Machine-learning estimates, not calculations

{"formula": "bixbyite Y2O3", "case": "Mg at a site normally held by Y with the P-on-Y substitution as its nearest neighbour", "xc": "ML-HSE06", "binding energy (positive if they attract) (Mg_Y(-1) + P_Y(0) → Mg_Y–P_Y(-1)) [eV]": 0.36}
{"formula": "SiGe, ordered as zinc blende (the real alloy is random)", "case": "substitutional S on the Si site with the F interstitial as its nearest neighbour", "xc": "ML-estimated HSE06", "remark": "shallow levels aren't counted", "0/-1 level below the conduction band minimum [eV]": 0.21}
{"formula": "rutile GeO2", "sg": "P42/mnm", "case": "interstitial N next to interstitial vanadium (V, which isn't a vacancy)", "xc": "surrogate HSE06 hybrid DFT", "pairing energy (N_{i}′ + vanadium_{i}^• -> (N_{i}–vanadium_{i})^×, energy released on pairing) [eV]": 2.03}
{"formula": "hexagonal GaN", "case": "single N interstitial and a vacancy on the Ga sublattice on neighbouring sites", "xc": "estimated HSE06", "remark": "shallow levels aren't counted", "0/-1 level, VBM-referenced [eV]": 2.23}
{"formula": "InGaZnO4", "sg": "P2/m", "case": "Al_Ga-Na_Zn complex, an ordered alloy", "xc": "ML-HSE06", "binding energy for Al_Ga(0) + Na_Zn(+1) → Al_Ga–Na_Zn(+1) [eV]": 0.03}
{"formula": "CuAu-I ordered InGaAs2", "sg": "P-4m2", "case": "barium in place of one indium atom next to rhenium on the gallium site, an ordered alloy", "xc": "ML-HSE06", "remark": "shallow levels aren't counted", "ε(0/-1) − E_V [eV]": 0.62}
{"formula": "polar orthorhombic HfO2", "case": "Li on Hf's site next to W on Hf's site", "xc": "ML-HSE06", "pair binding energy at total charge -4 [eV]": -0.27}
{"formula": "monoclinic ZrO2", "case": "N_O-Re_Zr pair", "xc": "surrogate HSE06", "binding energy (positive if they attract) (N_O(+5) + Re_Zr(+3) → N_O–Re_Zr(+8)) [eV]": -2.27}